Machine-learning estimates, not calculations

According to ML-estimated r²SCAN+rVV10, trigonal Ta$_2$C (0001) on tetragonal FePt (101) has a work of separation of 5.08 J/m². At the ML-estimated r²SCAN+rVV10 level, P63/mmc Zr(10-11) on I41/amd YSi2(103) shows a work of separation of 3.14 J/m². At the ML-estimated r²SCAN+rVV10 level, tetragonal TiH$_2$ (101) on cubic LaRu$_2$ (111) shows a work of separation of 1.96 J/m². According to ML-estimated r²SCAN+rVV10, cubic ZrN (100) on AlB2-type YbSi$_2$ (11$\bar{2}$1) has a work of separation of 1.69 J/m². According to ML-estimated r²SCAN+rVV10, a Be (0001) coating on MgTiO$_3$ (0001) (remark: this method failed a lab check: a work of adhesion's change between two substrates) has a work of separation of 0.59 J/m². According to ML-estimated r²SCAN+rVV10, rhombohedral Ni$_3$Se$_2$ (01$\bar{1}$2) on half-Heusler ZrCoBi (110) (remark: this method failed a lab check: work of separation) has a work of separation of 2.14 J/m². At the ML-estimated r²SCAN+rVV10 level, I-42m Cu2ZnGeSe4(001) on Pbam Ca2SnO4(010) shows a work of separation of 1.14 J/m². According to ML-estimated r²SCAN+rVV10, hexagonal Mg (0001) on cubic Nb$_3$Ge (100) has a work of separation of 2.11 J/m². At the ML-estimated r²SCAN+rVV10 level, Fd-3m NdPt2(100) on I4/mmm TaNi2(112) shows a work of separation of 3.88 J/m². According to ML-estimated r²SCAN+rVV10, TaN (10$\bar{1}$1) (P$\bar{6}$2m) on cubic TmAu (110) has a work of separation of 2.79 J/m². At the ML-estimated r²SCAN+rVV10 level, F-43m CdS(100) on I41/amd BaCu2O2(001) shows a work of separation of 1.47 J/m². At the ML-estimated r²SCAN+rVV10 level, P21/c HfO2(11-1) on Pmn21 AgCd2GaS4(100) shows a work of separation of 0.88 J/m². According to ML-estimated r²SCAN+rVV10, orthorhombic ZrGe$_2$ (010) on orthorhombic Bi$_2$O$_2$S (021) (remark: this method failed a lab check: work of separation) has a work of separation of 1.55 J/m². At the ML-estimated r²SCAN+rVV10 level, a Pb (111) coating on TiAl-terminated Ti$_3$AlN (111) (remark: this method has passed no lab check, and failed one on pairs that react) shows a work of separation of 2.08 J/m². According to ML-estimated r²SCAN+rVV10, I41/amd YSi2(103) on Pm-3m CuAu3(111) has a work of separation of 2.11 J/m². According to ML-estimated r²SCAN+rVV10, β-Li$_3$Sb (111) on hexagonal Nd$_2$O$_3$ (0001) has a work of separation of 0.83 J/m². At the ML-estimated r²SCAN+rVV10 level, L21 Co$_2$MnSn (100) on tetragonal Co$_2$B (110) shows a work of separation of 4.58 J/m². At the ML-estimated r²SCAN+rVV10 level, P21/m TaS3(10-1) on Fm-3m RbBr(110) (remark: this method failed a lab check: work of separation) shows a work of separation of 0.26 J/m². According to ML-estimated r²SCAN+rVV10, tetragonal MnPd (101) on orthorhombic ZrGeTe$_4$ (010) (remark: this method failed a lab check: work of separation) has a work of separation of 1.31 J/m². According to ML-estimated r²SCAN+rVV10, Fd-3m NdPt2(110) on Pm-3m LaCd(110) has a work of separation of 2.88 J/m². According to ML-estimated r²SCAN+rVV10, rhombohedral Bi (0001) on tetragonal CuGaS$_2$ (110) (remark: this method failed a lab check: work of separation) has a work of separation of 0.38 J/m². At the ML-estimated r²SCAN+rVV10 level, I4/mmm TiAl3(101) on I41/amd ScVO4(110) (remark: this method failed a lab check: work of separation) shows a work of separation of 2.16 J/m². At the ML-estimated r²SCAN+rVV10 level, rhombohedral PdCoO$_2$ (01$\bar{1}$5) on tetragonal InBi (001) shows a work of separation of 1.7 J/m². At the ML-estimated r²SCAN+rVV10 level, hexagonal NbN (10$\bar{1}$1) on tetragonal LaCuOS (001) (remark: this method failed a lab check: work of separation) shows a work of separation of 2.73 J/m². According to ML-estimated r²SCAN+rVV10, C2/m Ni3Sn4(100) on I41/amd TiO2(112) (remark: this method failed a lab check: work of separation) has a work of separation of 1.11 J/m². At the ML-estimated r²SCAN+rVV10 level, bct In (101) on NaCl-type LaBi (100) shows a work of separation of 0.89 J/m². At the ML-estimated r²SCAN+rVV10 level, cubic YZn (110) on monoclinic Zn$_2$V$_2$O$_7$ (110) (remark: this method failed a lab check: work of separation) shows a work of separation of 2.26 J/m². At the ML-estimated r²SCAN+rVV10 level, a Hf (0001) coating on BaO-terminated BaZrO$_3$ (001) (remark: this method failed a lab check: a work of adhesion's change between two substrates) shows a work of separation of 1.23 J/m². At the ML-estimated r²SCAN+rVV10 level, cementite-type Cr$_3$C (010) on hexagonal CuS (0001) shows a work of separation of 4.08 J/m². According to ML-estimated r²SCAN+rVV10, Pm-3m SrMg(110) on Fm-3m Li2Te(110) (remark: this method failed a lab check: work of separation) has a work of separation of 0.61 J/m². At the ML-estimated r²SCAN+rVV10 level, a Sr (001) coating on tetragonal zirconia-type HfO$_2$ (101) (remark: this method failed a lab check: a work of adhesion's change between two substrates) shows a work of separation of 0.92 J/m². According to ML-estimated r²SCAN+rVV10, rhombohedral Y$_6$WO$_{12}$ (10$\bar{1}$1) on MoSi2-type OsAl$_2$ (001) has a work of separation of 1.95 J/m².